Surrogate-model predictions

1. P4/mmm MnPd(001) on Pa-3 ZnSe2(100): ML-estimated r²SCAN+rVV10 (remark: this method failed a lab check: work of separation) work of separation per unit area 2.35 J/m2
2. Fm-3m Cu(111) on Fm-3m KBr(110): ML-estimated r²SCAN+rVV10 (remark: this method failed a lab check: work of separation) work of separation per unit area 0.42 J/m2
3. tetragonal BaTiO3(100)/NaHoS2(10-14) stack: ML-estimated r²SCAN+rVV10 work of separation per unit area 1.73 J/m2
4. NbIr(101)/Li3N(11-20) stack: ML-estimated r²SCAN+rVV10 (remark: this method failed a lab check: work of separation) work of separation per unit area 2.69 J/m2
5. RbBr(100)/RbAlF4(001) stack: ML-estimated r²SCAN+rVV10 work of separation per unit area 0.19 J/m2
6. Pb(111) on YB-ended YB2(11−21) (aluminium diboride structure): ML-estimated r²SCAN+rVV10 (remark: this method has passed no lab check, and failed one on pairs that react) interface separation energy 1.32 J/m2
7. Sn(110)/BP(111)A stack: ML-estimated r²SCAN+rVV10 (remark: this method failed a lab check: work of separation) work of separation per unit area 1.54 J/m2
8. Im-3m Cs(110) on Pm-3m MgPd(110): ML-estimated r²SCAN+rVV10 work of separation per unit area 0.77 J/m2
9. Pm-3m ThRh3(110) on F-43m InP(110): ML-estimated r²SCAN+rVV10 (remark: this method failed a lab check: work of separation) work of separation per unit area 3.63 J/m2
10. Fm-3m Ac(111) on I4/mmm Pa(110): ML-estimated r²SCAN+rVV10 work of separation per unit area 2 J/m2
11. FeCo(110)/CoAl(110) stack: ML-estimated r²SCAN+rVV10 work of separation per unit area 5.09 J/m2
12. Fm-3m Cu(100) on Pnnm CrB4(100): ML-estimated r²SCAN+rVV10 work of separation per unit area 3.52 J/m2
13. CaS(100)/BaZrO3(100) stack: ML-estimated r²SCAN+rVV10 work of separation per unit area 1.54 J/m2
14. AlB2-type YSi2(11-20)/Ir4Si5(001) stack: ML-estimated r²SCAN+rVV10 work of separation per unit area 2.32 J/m2
15. Ru(0001)/TaSi2(10−11) (C40 type): ML-estimated r²SCAN+rVV10 (remark: this method has passed no lab check, and failed one on pairs that react) interface separation energy 4.55 J/m2
16. ErNiSb(110)/SnF3(110) stack: ML-estimated r²SCAN+rVV10 work of separation per unit area 2.07 J/m2
17. NbRuSb(100)/ZrS2(0001) stack: ML-estimated r²SCAN+rVV10 work of separation per unit area 1.24 J/m2
18. Ir(001)/CoO-terminated PtCoO2(01−11) (delafossite type): ML-estimated r²SCAN+rVV10 (remark: this method has passed no lab check, and failed one on pairs that react) interface separation energy 3.07 J/m2
19. Y3Ge5(001)/ErSb(100) stack: ML-estimated r²SCAN+rVV10 work of separation per unit area 1.09 J/m2
20. Zr(0001)/RhSi(110) (FeSi type): ML-estimated r²SCAN+rVV10 (remark: this method has passed no lab check, and failed one on pairs that react) interface separation energy 3.96 J/m2
21. ZrS3(001)/RbDyO2(10-14) stack: ML-estimated r²SCAN+rVV10 work of separation per unit area 0.48 J/m2
22. Ti3InN(100)/ThN(100) stack: ML-estimated r²SCAN+rVV10 work of separation per unit area 2.3 J/m2
23. Nb2AlC(0001)/VIr3(100) stack: ML-estimated r²SCAN+rVV10 work of separation per unit area 6.5 J/m2
24. La(001)/CaF2(111) (fluorite type): ML-estimated r²SCAN+rVV10 (remark: this method failed a lab check: a work of adhesion's change between two substrates) interface separation energy 0.52 J/m2